Predictions of a model fitted to DFT for real and hypothetical materials (not calculations):

Task: estimate the ML-r²SCAN result for La3NiAlS7 [C2/c] (remark: without LO-TO splitting).
Answer: highest Γ-point phonon frequency 466 cm⁻¹

Task: estimate the ML-r²SCAN result for Ti3S3N2 [Cmcm] (remark: without LO-TO splitting).
Answer: highest Γ-point phonon frequency 669 cm⁻¹

Task: estimate the ML-r²SCAN result for MgCr6Al5Re3O24 [Cm] (remark: without LO-TO splitting).
Answer: highest Γ-point phonon frequency 815 cm⁻¹

Q: What does ML-r²SCAN give for FeSc3O6 [Ia-3] (remark: without LO-TO splitting)?
A: The highest Γ-point phonon frequency is 659 cm⁻¹.

Task: estimate the ML-r²SCAN result for Si3As2O9 [I-43m] (remark: without LO-TO splitting).
Answer: highest Γ-point phonon frequency 1154 cm⁻¹

Task: estimate the ML-r²SCAN+rVV10 result for RbNaCoMnSe3 [C2] (remark: without LO-TO splitting).
Answer: highest Γ-point phonon frequency 276 cm⁻¹

Task: estimate the ML-r²SCAN result for Hf9V4Cr3Te2Se24 [Pma2] (remark: without LO-TO splitting).
Answer: highest Γ-point phonon frequency 282 cm⁻¹

Q: What does ML-r²SCAN+U give for LaMn(SeO3)2Cl [P-1] (remark: without LO-TO splitting)?
A: The highest Γ-point phonon frequency is 836 cm⁻¹.

Task: estimate the ML-r²SCAN result for Ca2YAgHg2O6 [P21/m] (remark: without LO-TO splitting).
Answer: highest Γ-point phonon frequency 674 cm⁻¹

Task: estimate the ML-r²SCAN+U result for BaNi3FeO8 [C2/m] (remark: without LO-TO splitting).
Answer: highest Γ-point phonon frequency 632 cm⁻¹

Q: What does ML-r²SCAN+rVV10 give for Pr5Mg2Be3Se5 [P3m1] (remark: without LO-TO splitting)?
A: The highest Γ-point phonon frequency is 494 cm⁻¹.

Task: estimate the ML-r²SCAN+rVV10 result for HfSnSe3 [Pnma] (remark: without LO-TO splitting).
Answer: highest Γ-point phonon frequency 230 cm⁻¹

Task: estimate the ML-r²SCAN result for LiPbV3O9 [P-1] (remark: without LO-TO splitting).
Answer: highest Γ-point phonon frequency 983 cm⁻¹

Q: What does ML-r²SCAN give for HgBe4Te4Se [R3m] (remark: without LO-TO splitting)?
A: The highest Γ-point phonon frequency is 530 cm⁻¹.

Q: What does ML-r²SCAN give for RbCuVO4 [Imma] (remark: without LO-TO splitting)?
A: The highest Γ-point phonon frequency is 910 cm⁻¹.

Q: What does ML-r²SCAN give for Mo3Sb2O14 [P-1] (remark: without LO-TO splitting)?
A: The highest Γ-point phonon frequency is 1003 cm⁻¹.

Q: What does ML-r²SCAN give for Mn3CoP2 [Pmc21] (remark: without LO-TO splitting)?
A: The highest Γ-point phonon frequency is 411 cm⁻¹.

Task: estimate the ML-r²SCAN+U+rVV10 result for CsCoCl3 [P63/mmc] (remark: without LO-TO splitting).
Answer: highest Γ-point phonon frequency 283 cm⁻¹

Task: estimate the ML-r²SCAN+rVV10 result for RbPrS2 [R-3m] (remark: without LO-TO splitting).
Answer: highest Γ-point phonon frequency 260 cm⁻¹

Q: What does ML-r²SCAN give for SrPdIn4 [Cmcm] (remark: without LO-TO splitting)?
A: The highest Γ-point phonon frequency is 176 cm⁻¹.

Q: What does ML-r²SCAN give for K6Sc6SnPbSe16 [P-1] (remark: without LO-TO splitting)?
A: The highest Γ-point phonon frequency is 261 cm⁻¹.

Task: estimate the ML-PBE0 result for KAlZnF6 [Imma] (remark: without LO-TO splitting).
Answer: highest Γ-point phonon frequency 682 cm⁻¹

Task: estimate the ML-PBEsol+U result for FeAs2O6 [P-31m] (remark: without LO-TO splitting).
Answer: highest Γ-point phonon frequency 722 cm⁻¹

Q: What does ML-r²SCAN+U give for Ba3Co3(IrO6)(PO4)2 [Pnma] (remark: without LO-TO splitting)?
A: The highest Γ-point phonon frequency is 1079 cm⁻¹.